Approximate values from a learned model for real and hypothetical materials (not simulated directly).

At the ML-r2SCAN meta-GGA level, TiAl6Cu5Ni3 (I2_12_12_1, orthorhombic) shows a phonon-limited resistivity at 300 K of 21.4 μΩ cm.

According to ML-r2SCAN meta-GGA, CaGaSb (F-43m, cubic) has a phonon-limited resistivity at 300 K of 65 μΩ cm.

At the ML-r2SCAN meta-GGA level, ScHf4C5 (I4/m, tetragonal) shows a phonon-limited resistivity at 300 K of 9.6 μΩ cm.

According to ML-r2SCAN meta-GGA, YGa (Pm-3m) has a phonon-limited resistivity at 300 K of 32.4 μΩ cm.

According to ML-DFT (PBEsol), Co3Zn (Pm-3m, cubic) has a phonon-limited resistivity at 300 K of 7.0 μΩ cm.

At the ML-DFT (PBEsol) level, LuCa (Fm-3m) shows a phonon-limited resistivity at 300 K of 46 μΩ cm.

At the ML-r2SCAN meta-GGA level, La4SiTe3 (I4/mmm) shows a phonon-limited resistivity at 300 K of 31.6 μΩ cm.

According to ML-r2SCAN meta-GGA, Pd3Te8 (R-3, rhombohedral) has a phonon-limited resistivity at 300 K of 46.3 μΩ cm.

At the ML-PBEsol + spin-orbit coupling level, Mg8CoCuNiRu (Pmmn, orthorhombic) shows a phonon-limited resistivity at 300 K of 27.0 μΩ cm.

According to ML-r2SCAN meta-GGA, V6Ga3Co3Ru2 (Pmmm, orthorhombic) has a phonon-limited resistivity at 300 K of 64 μΩ cm.

According to ML-PBEsol + spin-orbit coupling, Y3NiB6Pd10 (P2_1/m, monoclinic) has a phonon-limited resistivity at 300 K of 54 μΩ cm.

At the ML-r2SCAN meta-GGA level, TiCo4Cu (F-43m, cubic) shows a phonon-limited resistivity at 300 K of 28.9 μΩ cm.

According to ML-r2SCAN meta-GGA, AgAu4Zn2Al (P4/mmm, tetragonal) has a phonon-limited resistivity at 300 K of 9.0 μΩ cm.

According to ML-r2SCAN meta-GGA, Sc2MoGaC2 (P6_3/mmc, hexagonal) has a phonon-limited resistivity at 300 K of 44.6 μΩ cm.

At the ML-r2SCAN meta-GGA level, Mo3Pb3O (Fd-3m, cubic) shows a phonon-limited resistivity at 300 K of 141 μΩ cm.

At the ML-r2SCAN meta-GGA level, Pt2BeGa2 (P-3m1, trigonal) shows a phonon-limited resistivity at 300 K of 9.3 μΩ cm.

According to ML-r2SCAN meta-GGA, Nb3SnC2 (P6_3/mmc, hexagonal) has a phonon-limited resistivity at 300 K of 33.4 μΩ cm.

According to ML-PBEsol + spin-orbit coupling, ZrSn2 (P6_222, hexagonal) has a phonon-limited resistivity at 300 K of 21.4 μΩ cm.

According to ML-r2SCAN meta-GGA, ZrTa2 (Fd-3m, cubic) has a phonon-limited resistivity at 300 K of 94 μΩ cm.

According to ML-r2SCAN meta-GGA, Sr2ScRh7P3 (I-4m2, tetragonal) has a phonon-limited resistivity at 300 K of 36.5 μΩ cm.

According to ML-r2SCAN meta-GGA, Nb2SnB3 (Immm) has a phonon-limited resistivity at 300 K of 20.0 μΩ cm.

According to ML-PBEsol + spin-orbit coupling, In8Ni3Ge3 (P4/nmm, tetragonal) has a phonon-limited resistivity at 300 K of 30.3 μΩ cm.

At the ML-DFT (PBEsol) level, Ti4NbTm4 (C2/m, monoclinic) shows a phonon-limited resistivity at 300 K of 159 μΩ cm.

At the ML-r2SCAN meta-GGA level, La2NiTe (R-3m, rhombohedral) shows a phonon-limited resistivity at 300 K of 99 μΩ cm.